Surrogate-model predictions

ML-estimated r²SCAN+rVV10 predicts that cubic FeRh (110) on a hexagonal Ru$_{2}$B$_{3}$ (10$\bar{1}$0) substrate has a work of separation per unit area of 4.6 J m⁻².
ML-estimated r²SCAN+rVV10 predicts that Pm-3m MgPd(110) on Pnma PdSi(101) has a work of separation per unit area of 2.4 J m⁻².
ML-estimated r²SCAN+rVV10 gives cubic RbI (100) on a wolframite InNbO$_{4}$ (110) substrate a work of separation per unit area of 0.5 J m⁻².
ML-estimated r²SCAN+rVV10 gives Fm-3m Pt(100) on R-3m Ca2AsI(10-14) (remark: this method failed a lab check: work of separation) a work of separation per unit area of 2.2 J m⁻².